ML-HSE06 gives Rb3AlSe3 (P21/c, #14) an ε_inf of 3.55.
ML-r2SCAN and r2SCAN+rVV10 gives TeS2 (C2, #5) an ε_inf of 8.9.